- Ca7Ti3Ta5N15(0 1 0) surface in P2/m, monoclinic: ML-r2SCAN surface energy per unit area 1.0 J m⁻²